Estimates, from a fitted model

Columns: ML-estimated enthalpy of formation from the elements [eV/atom]; ML-estimated Debye temperature θ_D [kelvins]
FeH2 | 0.00 640
FGd | -2.88 270
Cs6Mn2Sn5F30 | -2.91 220
P₁₀Rb₇ | -0.53 200
Hg₃P₂ | 0.01 140
BrEuS | -2.14 200
Cr₂F₁₂S₃ | -2.13 260
monoclinic AsHNi₂O₅ (space group No. 14) | -1.37 450